Approximate values from a learned model for possibly hypothetical materials (not first-principles results).

formula & space group & system & functional & remark & result \\
\hline
Ca2Sc6Si3Au & F-43m & - & ML-r2SCAN & - & interband ε2 (1 eV) 27.5 \\
orthorhombic Au1 Np1 Rb1 Se3 & Cmcm, No. 63 & - & ML-r²SCAN+rVV10 shifted to the HSE06 gap & - & direct absorption at 589 nm 10.2 per μm \\
monoclinic As3 Fe1 Si3 & P21, No. 4 & T/K = 300 & ML-r2SCAN & - & heat capacity weighted anharmonic linewidth percent of frequency 0.43 \\
AgScHfS4 & Imma & - & ML-r²SCAN shifted to the HSE06 gap & - & refractive index at 589 nm (along c) 3.01 \\
HfS2 (0001) [P-3m1]/MgV2O6 (201) [C2/m] stack & - & - & ML-r²SCAN+rVV10 with HSE06 band edges & - & conduction offset (film less substrate) -0.08 eV \\
orthorhombic Cu3 Ir4 Rh2 Se4 Te8 & Pmm2, No. 25 & - & ML-r2SCAN & - & interband ε2 (5 eV) 8.02 \\
Nd2Ag5Si & Cmcm & - & ML-r2SCAN & - & cohesive energy 3.74 eV/atom \\
monoclinic B1 Mg11 Y1 & C2/m, No. 12 & - & ML-r2SCAN & - & universal anisotropy index 0.265 \\
Ti2SeSn & P4/mmm & - & ML-r2SCAN & - & least unscreened plasma energy over polarisations 3.33 eV \\
cubic In1 Li1 Sn1 & F-43m, No. 216 & - & ML-r2SCAN & - & transverse sound speed 2.26 km/s \\
tetragonal Al3 Fe4 Sc1 & P4/mmm, No. 123 & - & ML-r2SCAN & - & states at Fermi level 0.544 per eV per atom \\
cubic ordered ZnSe0.875S0.125 & F-43m, No. 216 & substitutional fluorine impurity at the selenium site, in the growth regime where the defect forms most readily & ML-r²SCAN with HSE06 band edges & further charges may be stable & formation energy with Fermi level at valence band top (charge +1) -0.15 eV \\